Formula & Symmetry & Functional & Remark & Highest optical phonon frequency at Γ [cm^-1] \\
\hline
LaMoO$_{4}$Cl & P$\bar{1}$ & ML-r2SCAN & without LO-TO splitting & 966 \\
AlVNi$_{10}$P$_{2}$ & P4/nmm & ML-r2SCAN & without LO-TO splitting & 430 \\